## cubic Mg3Ag3AsP4 [F-43m]
ML-r2SCAN+rVV10 results
E_f: -0.18 eV per atom

## Cr (110)/antifluorite-type Na2O (111) stack
ML-r2SCAN+rVV10 with HSE06 band edges results
Schottky barrier to the conduction band: 2.47 eV

## tetragonal MgCdO2 [I4_1/amd], point defect In_Cd
ML-HSE06 results
remark: further charges may be stable
donor level (+1/0) above Ev: 2.30 eV

## film of Co2FeGa (110) on TiO2 (101) [I4_1/amd]
ML-r2SCAN+rVV10 with HSE06 band edges results
remark: this method failed a lab check
Schottky barrier to the conduction band: 0.20 eV

## cubic UTi7N8 [Fm-3m]
ML-r²SCAN results
plasma energy ħω_p: 4.80 eV

## monoclinic YSn2Al6SbTe12 [C2/m], (132) surface plane
ML-r2SCAN+rVV10 results
ionization potential: 5.14 eV

## Mg3LaN3 [P63/mmc]
ML-PBE0 results
E_f: -0.83 eV per atom

## C29H33BNO2As [P1]
ML-r2SCAN+rVV10 results
effective mass of holes: 14.4 m₀

## tetragonal BaHfPt4O11 [P4/ncc]
ML-HSE06 results
ion-clamped dielectric constant: 5.83

## rhombohedral Cs2Mg2Be15 [R-3m], (01-12) surface plane
ML-r²SCAN results
surface energy: 0.58 J/m²

## PtTe/ML PtSe2 junction
ML-r2SCAN+rVV10 with HSE06 band edges results
remark: this method failed a lab check
Schottky barrier to the conduction band: 0.84 eV

## rhombohedral Y3O3Se [R-3]
ML-r²SCAN results
isotopically pure average lattice thermal conductivity at 300 K (r2SCAN, BTE): 10.6 W/m-K

## rhombohedral Bi3SeO7 [R-3m]
ML-HSE06 results
predicted VBM–CBM gap: 0.00 eV

## melt-quenched amorphous As-Ge-Se (32 at.% Ge and 29 at.% Se, balance As)
ML-r²SCAN results
remark: a learned potential made the glass
static relative permittivity: 16.4

## BAs (001) contacted by Hf2Pd
ML-r2SCAN with HSE06 band edges results
remark: this method failed a lab check
Schottky barrier to the conduction band: 0.99 eV

## LiF (100)/Cu2HgGeS4 (001)
ML-r2SCAN+rVV10 with HSE06 band edges results
valence band offset (LiF relative to Cu2HgGeS4): -4.52 eV